Estimates for ideal, clean interfaces

crystal, theory, remark, work of separation W_sep [J/m2]
C2/m CuAl(001) on P4/nmm SmSF(001), ML-r²SCAN+rVV10, this method failed a lab check: work of separation, 1.3
film of HoS(100) on TmTl(100), ML-r²SCAN+rVV10, -, 1.9
I4/mmm NbPd3(101) on P63/mmc Zn(0001), ML-r²SCAN+rVV10, -, 3.2
film of Pt(100) on Ba3V2O8(01-15), ML-r²SCAN+rVV10, this method failed a lab check: work of separation, 1.2
P21/c Co2Al9(101) on Fd-3m NdMg2(111), ML-r²SCAN+rVV10, -, 2.7
film of SrSn(010) on LuPO4(110), ML-r²SCAN+rVV10, this method failed a lab check: work of separation, 0.9
Pm-3m YPt3(111) on Pnnm NiSb2(010), ML-r²SCAN+rVV10, -, 2.3
B-terminated AlB2(0001) (aluminium diboride type)–Cr(110) interface, ML-r²SCAN+rVV10, "this method has passed no lab check, and failed one on pairs that react", 4.8
Pm-3n Mo3Ga(111) on P63/mmc Zr2InN(0001), ML-r²SCAN+rVV10, -, 3.9
film of ZrN(100) on cubic SrZrO3(110), ML-r²SCAN+rVV10, this method failed a lab check: work of separation, 1.5
film of Ti2AlC(0001) on Pd7Se4(110), ML-r²SCAN+rVV10, -, 4.4
film of NiS(11-20) on Sc2Se3(001), ML-r²SCAN+rVV10, this method failed a lab check: work of separation, 1
film of Pt2Si3(10-10) on Cu2S(101), ML-r²SCAN+rVV10, this method failed a lab check: work of separation, 1.6
film of ZrNi3(0001) on Au(100), ML-r²SCAN+rVV10, -, 3.4
film of Pd13Te3(111) on CoPt(101), ML-r²SCAN+rVV10, -, 2.8
I-42d CuInSe2(101) on Pbam Ca2SnO4(010), ML-r²SCAN+rVV10, -, 0.8